# Predictions of a model fitted to DFT for known or invented materials (not first-principles results)

With ML-r2SCAN+rVV10, we obtain for Se2S7 (P-1, No. 2) a vibrational free energy (100 K) of 34.0 meV/atom.
Calculations on SrCa2Mo6O21 (P21/c) with ML-r2SCAN yield a vibrational free energy (100 K) of 68.8 meV/atom.
Calculations on TlAgMgHgSe4 (I-4, No. 82) with ML-r2SCAN yield a vibrational free energy (100 K) of 12.3 meV/atom.
With ML-r2SCAN+U, we obtain for NiCrRhO4 (Imma) a vibrational free energy (100 K) of 72.4 meV/atom.
With ML-r2SCAN, we obtain for BeB31ON31 (R3m, No. 160) a vibrational free energy (100 K) of 153.8 meV/atom.
Calculations on SnPb2Se3S3 (P21/c, No. 14) with ML-r2SCAN+rVV10 yield a vibrational free energy (100 K) of 17.6 meV/atom.
With ML-r2SCAN+U, we obtain for Bi2InSbO7 (Imma, No. 74) a vibrational free energy (100 K) of 53.3 meV/atom.
Calculations on RbMgAs (P4/nmm, No. 129) with ML-r2SCAN+rVV10 yield a vibrational free energy (100 K) of 21.3 meV/atom.